Machine-learning estimates

At the ML-RPBE level, the (111) facet of CCoGe₂Ti₃ [Fd3̄m, cubic] shows an E_ads of CO (RPBE) of -2.23 eV. According to ML-DFT-r2SCAN, the (1̄11) facet of Al₂Au₇Cu₃ [P1̄, triclinic] has an adsorption energy E_ads of H at the r2SCAN level of -0.09 eV. According to ML-RPBE, the (100) facet of AsBa₂NNi [P4/mmm, tetragonal] has a ΔE_H (RPBE) of -0.21 eV. According to an ML model of the study of adsorption in HSE06+D4 (starting from r²SCAN's structures), the (101̄) facet of AsMgP₄ [P2₁/m, monoclinic] has a Cl* adsorption energy ΔE_ads (hybrid DFT, HSE06+D4) of -1.07 eV. At the ML-RPBE level, the (110) facet of STeZn₂ [I4̄2d, tetragonal] shows a ΔE_H (RPBE) of 1.56 eV. According to an ML model of the study of adsorption in HSE06 (starting from r²SCAN's structures), the (103) facet of N₃RhTi₄ [I4mm, tetragonal] has a DFT-HSE06 adsorption energy of atomic oxygen of -2.06 eV. According to ML-RPBE, the (104) surface of Fe5Ni3 [P4/mmm] has an E_ads of CO (RPBE) of -1.49 eV. At the ML-DFT-r2SCAN level, the (001) facet of AcBiGa₆Se₄ [P4mm, tetragonal] shows an adsorption energy E_ads of O at the r2SCAN level of 0.08 eV.